A fitted model's guesses for possibly hypothetical materials

Calculations on KNiAsF6 [P3] with ML-r²SCAN+U yield a CB1–CB2 separation within the CBM spin channel of 0.1 eV. Calculations on Ge₂MnBr₆ [P3̄1m] with ML-r²SCAN+U+rVV10 yield a CB1–CB2 separation within the CBM spin channel of 0.2 eV. Calculations on Ni2ZnV2O8 [Cmce] with ML-r²SCAN+U yield a CB1–CB2 separation within the CBM spin channel of 0.0 eV. With ML-r²SCAN+rVV10, we obtain for PuRbTe₄ [P4/nbm] a CB1–CB2 separation within the CBM spin channel of 0.0 eV. With ML-r2SCAN, we obtain for Gd₃Rb₁₁KSbF₂₄ [P1̄] a CB1–CB2 separation within the CBM spin channel of 0.0 eV. Calculations on Eu₂Ge₂O₇ [Fd3̄m] with ML-r2SCAN yield a CB1–CB2 separation within the CBM spin channel of 0.0 eV. With ML-r²SCAN+rVV10, we obtain for Rb2LiNpCl6 [Cmm2] a CB1–CB2 separation within the CBM spin channel of 0.0 eV. Calculations on Pb2ReCl8 [P-1] with ML-r²SCAN+rVV10 yield a CB1–CB2 separation within the CBM spin channel of 0.0 eV. With ML-r²SCAN+U, we obtain for Zn2GaMoO5 [P321] a CB1–CB2 separation within the CBM spin channel of 1.7 eV. Calculations on C4H8NiN2O6 [P21/c] with ML-r²SCAN+rVV10 yield a CB1–CB2 separation within the CBM spin channel of 0.0 eV. With ML-r2SCAN, we obtain for RuBa₂S₂Se₂ [C2/m] a CB1–CB2 separation within the CBM spin channel of 0.1 eV. Calculations on VPS4 [P63mc] with ML-r²SCAN+U yield a CB1–CB2 separation within the CBM spin channel of 0.0 eV. Calculations on KMnO₃ [Cmcm] with ML-r²SCAN+U yield a CB1–CB2 separation within the CBM spin channel of 0.0 eV. With ML-r²SCAN+U+rVV10, we obtain for Cu₃SeCl₇ [P3] a CB1–CB2 separation within the CBM spin channel of 0.1 eV. Calculations on Na2ZnMn2O6 [C2/m] with ML-r²SCAN+U yield a CB1–CB2 separation within the CBM spin channel of 0.1 eV. With ML-r²SCAN+U, we obtain for Co₂Zr₂O₇ [Fd3̄m] a CB1–CB2 separation within the CBM spin channel of 0.0 eV.